1L ZrS<sub>3</sub> in contact with AuAl<sub>2</sub>(111) by ML-r2SCAN+rVV10 → unrelaxed work of separation 1.83 J/m²
Ca<sub>4</sub>As<sub>2</sub>Se (space group I-42d, No. 122) by ML-HSE06 → electronic permittivity 7.26
amorphous LaScO<sub>3</sub>/GaAs gate stack by ML-r2SCAN with hybrid band edges (remark: a learned potential made the glass; this method failed a lab check) → electron barrier 2.01 eV
CdS<sub>1−x</sub>Se<sub>x</sub> (x = 0.9375)/In<sub>0.4375</sub>Ga<sub>0.5625</sub>As<sub>0.75</sub>Sb<sub>0.25</sub> heterojunction, strained to InAs (110) by ML-HSE06 + spin-orbit coupling (remark: this method failed a lab check) → electron barrier from the first layer into the second -0.17 eV
Sn<sub>2</sub>Al<sub>3</sub>Nb<sub>25</sub>Sb<sub>10</sub> (space group Pbca, No. 61) by ML-r2SCAN → bulk modulus 156 GPa
Th<sub>12</sub>AgSb<sub>3</sub>As<sub>6</sub>Au<sub>2</sub> (space group P-42m, No. 111) by ML-r2SCAN+rVV10 → shear modulus 40.0 GPa
magnesium dititanate (MgTi<sub>2</sub>O<sub>5</sub>) (space group C2/c, No. 15), (110) facet, from the bulk band edges by ML-HSE06 → ionization potential 8.17 eV
SnB4O7 (space group Pmn21), Be on B's site, in the growth that favours it most by ML-r2SCAN with HSE06 band edges (remark: further charges may be stable) → formation energy with Fermi level in mid gap -0.32 eV